ML-r²SCAN predicts that hexagonal Lu4AsN2S (P-6m2, no. 187) has an elastic constant (C44) of 101.6 GPa.
ML-r²SCAN predicts that orthorhombic Sm3Co4P6Ir2 (Imm2, no. 44) has an elastic constant (C44) of 98.7 GPa.
ML-r²SCAN gives rhombohedral Mg4GeSi (R-3m, no. 166) an elastic constant (C44) of 47.0 GPa.
ML-r2SCAN+rVV10 predicts that trigonal HfMnTe4 (P-3m1, no. 164) has an elastic constant (C44) of 10.2 GPa.
ML-r²SCAN predicts that rhombohedral PdPtCuAg (R3m, no. 160) has an elastic constant (C44) of 42.5 GPa.
ML-r²SCAN predicts that tetragonal Y6Te2S (I-4, no. 82) has an elastic constant (C44) of 37.3 GPa.
ML-r²SCAN predicts that orthorhombic U2AlGa3Ir (Pmmn, no. 59) has an elastic constant (C44) of 60.8 GPa.
ML-r²SCAN predicts that Ti2Os3Si (Cmcm) has an elastic constant (C44) of 109.9 GPa.
ML-r²SCAN gives orthorhombic TiV2Au (Ama2, no. 40) an elastic constant (C44) of 74.2 GPa.
ML-r²SCAN gives hexagonal Nb5Ge3N (P6_3/mcm, no. 193) an elastic constant (C44) of 101.6 GPa.
ML-r²SCAN gives rhombohedral Y8NAu4S3 (R-3m, no. 166) an elastic constant (C44) of 40.4 GPa.
ML-r²SCAN predicts that orthorhombic LaRhPd (Imma, no. 74) has an elastic constant (C44) of 42.9 GPa.
ML-r²SCAN predicts that orthorhombic WRuPdAu (Pmmm, no. 47) has an elastic constant (C44) of 112.3 GPa.
ML-r2SCAN+rVV10 predicts that monoclinic LuNbTe4 (C2/m, no. 12) has an elastic constant (C44) of 24.8 GPa.
ML-r²SCAN gives tetragonal Ta5Cr3Ge2N9 (I4/mcm, no. 140) an elastic constant (C44) of 108.9 GPa.
ML-r2SCAN+rVV10 gives tetragonal Y5Se4S (I4/mmm, no. 139) an elastic constant (C44) of 18.9 GPa.
ML-r²SCAN predicts that Sc4Sn5P2 (P2/m) has an elastic constant (C44) of 39.0 GPa.
ML-r²SCAN predicts that Sc2ZnIn2 (Amm2) has an elastic constant (C44) of 44.9 GPa.
ML-r²SCAN predicts that orthorhombic VPdMn (Cmcm, no. 63) has an elastic constant (C44) of 74.5 GPa.
ML-r²SCAN predicts that Mg2Ca(BO3)2 (C2/m) has an elastic constant (C44) of 37.7 GPa.
ML-r²SCAN gives monoclinic La6C2Sb3 (Cm, no. 8) an elastic constant (C44) of 26.7 GPa.
ML-r²SCAN predicts that orthorhombic HfSn3O8 (Immm, no. 71) has an elastic constant (C44) of 96.6 GPa.
ML-r²SCAN predicts that Sc5Ga5Pt2Rh3 (Pnma) has an elastic constant (C44) of 53.3 GPa.
ML-r²SCAN predicts that hexagonal Ni2Hf9Te6 (P-62m, no. 189) has an elastic constant (C44) of 46.1 GPa.